barium strontium sulfide BaSrS2 in P63/mmc, temp. 300 K by ML-r²SCAN+rVV10 → coherences' conductivity κ_C as a percentage of total lattice thermal conductivity 2
magnesium titanium lead oxide Mg2TiPbO6 in R3, temp. 300 K by ML-DFT-r2SCAN → coherences' conductivity κ_C as a percentage of total lattice thermal conductivity 5
BaGeSe3 in Cmce, temp. 300 K by ML-r²SCAN+rVV10 → coherences' conductivity κ_C as a percentage of total lattice thermal conductivity 23
Ba3(PTe4)(PC4) in P-1, temp. 300 K by ML-DFT-r2SCAN → coherences' conductivity κ_C as a percentage of total lattice thermal conductivity 19
ThSiS4 in P21/c, at 300 K by ML-r²SCAN+rVV10 → coherences' conductivity κ_C as a percentage of total lattice thermal conductivity 7
CsFe3(SO3)2F6 in P-3m1, temp. 300 K by ML-r²SCAN+U → coherences' conductivity κ_C as a percentage of total lattice thermal conductivity 22
CsGa3(SeO3)2F6 in P-3m1, temp. 300 K by ML-r²SCAN+U → coherences' conductivity κ_C as a percentage of total lattice thermal conductivity 12
Mg3SbP in R-3, temp. 300 K by ML-DFT-r2SCAN → coherences' conductivity κ_C as a percentage of total lattice thermal conductivity 10